Estimated by a model fitted to DFT

| Crystal | Symmetry | Case | Theory | Result |
|---|---|---|---|---|
| α-quartz germanium oxide | P3_121 | complex of a magnesium dopant on a germanium site and a zinc dopant on a germanium site (MgGe–ZnGe) | surrogate HSE06 | association energy (positive means attraction) for Mg_{Ge}′′ + Zn_{Ge}′′ ⇌ (Mg_{Ge}–Zn_{Ge})′′′′ -2.41 eV |
| rutile stannic oxide | P4_2/mnm | complex of a gallium dopant on a tin site and a sodium dopant on a tin site (GaSn–NaSn) | ML-HSE06 | association energy (positive means attraction) for Ga_{Sn}′ + Na_{Sn}′′ ⇌ (Ga_{Sn}–Na_{Sn})′′′ -0.13 eV |
| wurtzite BeO | P63mc | interstitial Co next to interstitial Na | ML-predicted HSE06 | association energy (positive means attraction) for neutral defects 2.46 eV |
| α-aluminium oxide | R-3c | complex of a magnesium dopant on an aluminum site and a tin dopant on an aluminum site (MgAl–SnAl) | estimated HSE06 | association energy (positive means attraction) for neutral defects 5.82 eV |
| c-indium sesquioxide | - | complex of an yttrium dopant on an indium site and lithium at an interstitial site (Y_{In}–Li_{i}) | estimated HSE06 | association energy (positive means attraction) for Y_{In}^× + Li_{i}^• ⇌ (Y_{In}–Li_{i})^• 0.01 eV |
| 2H-molybdenum(IV) sulfide | P6_3/mmc | complex of a carbon dopant on a molybdenum site and a strontium dopant on a molybdenum site (CMo–SrMo) | ML-estimated HSE06 | association energy (positive means attraction) for C_{Mo}^× + Sr_{Mo}′ ⇌ (C_{Mo}–Sr_{Mo})′ 1.68 eV |
| gallium(III) nitride | - | complex of a lanthanum dopant on a gallium site and a lithium dopant on a gallium site (LaGa–LiGa) | ML-predicted HSE06 | association energy (positive means attraction) for neutral defects 0.93 eV |
| monoclinic gallia | - | complex of a scandium dopant on a gallium site and potassium at an interstitial site (Sc_{Ga}–K_{i}) | ML-predicted HSE06 | association energy (positive means attraction) for neutral defects 0.12 eV |
| β-Si3N4 | P63/m | Sn on Si's site next to interstitial Cr | estimated HSE06 | association energy (positive means attraction) for Sn_{Si}^× + Cr_{i}^•• ⇌ (Sn_{Si}–Cr_{i})^•• 0.3 eV |
| tetragonal strontium titanium oxide | I4/mcm | complex of a lanthanum dopant on a strontium site and a phosphorus dopant on an oxygen site (LaSr–PO) | surrogate HSE06 | association energy (positive means attraction) for La_{Sr}^• + P_{O}^• ⇌ (La_{Sr}–P_{O})^•• -0.03 eV |
| monoclinic zirconium oxide | P2_1/c | complex of an aluminum dopant on a zirconium site and cobalt at an interstitial site (Al_{Zr}–Co_{i}) | ML-estimated HSE06 | association energy (positive means attraction) for neutral defects 3.92 eV |
| monoclinic HfO2 | P21/c | B on Hf's site next to Nb on Hf's site | ML-HSE06 | association energy (positive means attraction) for B_{Hf}′ + Nb_{Hf}^× ⇌ (B_{Hf}–Nb_{Hf})′ 0.23 eV |